Li8Mn3Ge4O15 (space group Cm) by ML-HSE06, on the structure from r2SCAN+U => electronic part of the relative permittivity (ε_el) 3.0
BaY2NiO5 (space group Pbcn) by ML-HSE06, on the structure from r2SCAN+rVV10 => ion-clamped dielectric constant from the HSE06 hybrid functional 4.2
TlAgZnGeS4 (space group P-1) by ML-r2SCAN meta-GGA => electronic part of the relative permittivity (ε_el) 6.4
Rb2AgInI6 (space group P1) by ML-r2SCAN meta-GGA => clamped-ion permittivity ε_∞ computed with the r2SCAN functional 3.9
langasite Ba3Fe3NbSi2O14 by ML-r2SCAN+U and HSE06 => electronic part of the relative permittivity (ε_el) 3.6
AgAlTeSe (space group I212121) by ML-r2SCAN and r2SCAN+rVV10 => electronic part of the relative permittivity (ε_el) 6.9
MgPd3O6 (space group Cmmm) by ML-HSE06 hybrid DFT => electronic part of the relative permittivity (ε_el) 9
Ba9As2Se6 (space group C2/m) by ML-HSE06 hybrid DFT => electronic part of the relative permittivity (ε_el) 5.5
Ca3SrN2F2 (space group P21) by ML-r2SCAN meta-GGA => electronic part of the relative permittivity (ε_el) 4.1
Mn3B7O13Br (space group F-43c) by ML-HSE06 hybrid DFT => electronic part of the relative permittivity (ε_el) 3.2
Ca3LaH9 (space group P3m1) by ML-r2SCAN meta-GGA => clamped-ion permittivity ε_∞ computed with the r2SCAN functional 4.8
Zn2Ta2O7 (space group C2/c) by ML-r2SCAN meta-GGA => electronic part of the relative permittivity (ε_el) 3.7
Dy2TiO5 (space group Pnma) by ML-HSE06, on the structure from r2SCAN+rVV10 => ion-clamped dielectric constant from the HSE06 hybrid functional 4.0
Rb2Ta2WTeO12 (space group C2/m) by ML-r2SCAN meta-GGA => electronic part of the relative permittivity (ε_el) 4.0
CaMgZnHgTe4 (space group P312) by ML-r2SCAN meta-GGA => electronic part of the relative permittivity (ε_el) 7.9
Al4TeS3 (space group P-6m2) by ML-r2SCAN and r2SCAN+rVV10 => electronic part of the relative permittivity (ε_el) 5.8